formula & method & remark & hole barrier from the first layer into the second [eV] \\
\hline
In0.5Al0.5P/MgS on GaAs0.5P0.5(110) & ML-HSE06+SOC & this method failed a lab check & 2.03 \\